Predictions of a model fitted to DFT for known or invented materials:

With ML-DFT (r2SCAN), we obtain for silver lithium mercury oxide (AgLiHgO<sub>2</sub>) (space group P4/nmm) an E<sub>coh</sub> per atom of 2.95 eV/atom.
Calculations on W<sub>3</sub>O<sub>6</sub>(P<sub>2</sub>O<sub>7</sub>) (space group Amm2) with ML-r2SCAN+rVV10 yield an E<sub>coh</sub> per atom of 6.22 eV/atom.
With ML-DFT (r2SCAN), we obtain for Mg2(BO3)F (space group Pnma) an E<sub>coh</sub> per atom of 5.81 eV/atom.
Calculations on copper molybdenum oxide (Cu<sub>3</sub>MoO<sub>3</sub>) (space group C2/m) with ML-DFT (r2SCAN) yield an E<sub>coh</sub> per atom of 4.76 eV/atom.
With ML-DFT (r2SCAN), we obtain for Zn<sub>3</sub>Si<sub>2</sub>GeBi<sub>6</sub>O<sub>18</sub> (space group P2<sub>1</sub>) an E<sub>coh</sub> per atom of 4.54 eV/atom.
With ML-DFT (r2SCAN), we obtain for ruthenium rhodium germanide (RuRh<sub>6</sub>Ge<sub>2</sub>) (space group P4/mmm) an E<sub>coh</sub> per atom of 5.35 eV/atom.
With ML-r2SCAN+rVV10, we obtain for ScAlTe2Se (space group P-3m1) an E<sub>coh</sub> per atom of 4.24 eV/atom.
With ML-r2SCAN+rVV10, we obtain for rubidium sodium magnesium hydride (RbNaMg<sub>2</sub>H<sub>6</sub>) (space group R3m) an E<sub>coh</sub> per atom of 2.24 eV/atom.
Calculations on Sr<sub>6</sub>Si<sub>2</sub>FN (space group Fm-3m) with ML-r2SCAN+rVV10 yield an E<sub>coh</sub> per atom of 3.88 eV/atom.
Calculations on YZr<sub>12</sub>InSi<sub>4</sub>Sb<sub>2</sub> (space group Pmm2) with ML-DFT (r2SCAN) yield an E<sub>coh</sub> per atom of 5.66 eV/atom.
With ML-DFT (r2SCAN), we obtain for Hf<sub>3</sub>Zr<sub>8</sub>TaSb<sub>2</sub>C<sub>8</sub> (space group Pm) an E<sub>coh</sub> per atom of 7.19 eV/atom.
With ML-r2SCAN+rVV10, we obtain for Y<sub>2</sub>Ge<sub>2</sub>S<sub>5</sub> (space group Cm) an E<sub>coh</sub> per atom of 4.98 eV/atom.
Calculations on intermetallic AgRhBa<sub>4</sub> (space group P2<sub>1</sub>/c) with ML-r2SCAN+rVV10 yield an E<sub>coh</sub> per atom of 3.10 eV/atom.
Calculations on Pb4S3 (space group P-3m1) with ML-DFT (r2SCAN) yield an E<sub>coh</sub> per atom of 3.25 eV/atom.
With ML-DFT (r2SCAN), we obtain for zirconium molybdenum silicide (Zr<sub>4</sub>Mo<sub>5</sub>Si<sub>3</sub>) (space group R-3m) an E<sub>coh</sub> per atom of 5.92 eV/atom.
With ML-DFT (r2SCAN), we obtain for cesium copper hafnium sulfide (CsCuHfS<sub>3</sub>) (space group Cmcm) an E<sub>coh</sub> per atom of 4.78 eV/atom.
With ML-r2SCAN+rVV10, we obtain for strontium yttrium telluride (SrY<sub>2</sub>Te<sub>4</sub>) (space group Pnma) an E<sub>coh</sub> per atom of 4.74 eV/atom.
Calculations on strontium magnesium germanide (Sr<sub>2</sub>MgGe<sub>3</sub>) (space group Fmmm) with ML-DFT (r2SCAN) yield an E<sub>coh</sub> per atom of 3.39 eV/atom.
Calculations on sodium lanthanum scandium sulfide (Na<sub>2</sub>LaScS<sub>4</sub>) (space group P2/m) with ML-DFT (r2SCAN) yield an E<sub>coh</sub> per atom of 4.78 eV/atom.
With ML-r2SCAN+rVV10, we obtain for thallium magnesium selenide (Tl<sub>4</sub>MgSe<sub>7</sub>) (space group P-42<sub>1</sub>m) an E<sub>coh</sub> per atom of 2.95 eV/atom.
With ML-r2SCAN+rVV10, we obtain for Sr<sub>6</sub>Al<sub>4</sub>Ge<sub>2</sub>AsO<sub>2</sub> (space group P2<sub>1</sub>/c) an E<sub>coh</sub> per atom of 4.19 eV/atom.
With ML-r2SCAN+rVV10, we obtain for NaCl-type HgPo an E<sub>coh</sub> per atom of 1.81 eV/atom.
With ML-DFT (r2SCAN), we obtain for rhodium osmium antimonide (RhOsSb<sub>4</sub>) (space group P2/m) an E<sub>coh</sub> per atom of 4.26 eV/atom.
With ML-DFT (r2SCAN), we obtain for intermetallic Y<sub>4</sub>Pd<sub>3</sub>Zn (space group P4/mmm) an E<sub>coh</sub> per atom of 4.54 eV/atom.
With ML-DFT (r2SCAN), we obtain for intermetallic CaV<sub>2</sub>Rh<sub>2</sub> (space group I4/mmm) an E<sub>coh</sub> per atom of 4.81 eV/atom.
Calculations on Au14ScAl (space group P4/mmm) with ML-DFT (r2SCAN) yield an E<sub>coh</sub> per atom of 3.69 eV/atom.
With ML-DFT (r2SCAN), we obtain for intermetallic V<sub>5</sub>Mn (space group P4/mmm) an E<sub>coh</sub> per atom of 4.38 eV/atom.
With ML-DFT (r2SCAN), we obtain for intermetallic Ba<sub>2</sub>Zr<sub>7</sub>Al<sub>8</sub>In<sub>4</sub> (space group P-6) an E<sub>coh</sub> per atom of 4.32 eV/atom.
With ML-r2SCAN+rVV10, we obtain for Ba2GeBiAs (space group P21/m) an E<sub>coh</sub> per atom of 3.72 eV/atom.
With ML-r2SCAN+rVV10, we obtain for barium silver zinc nitride (Ba<sub>2</sub>AgZnN) (space group P2<sub>1</sub>/m) an E<sub>coh</sub> per atom of 3.23 eV/atom.
Calculations on PtGeSn (space group R-3m) with ML-DFT (r2SCAN) yield an E<sub>coh</sub> per atom of 4.59 eV/atom.
With ML-r2SCAN+rVV10, we obtain for intermetallic LaCuBi (space group P6<sub>3</sub>/mmc) an E<sub>coh</sub> per atom of 4.39 eV/atom.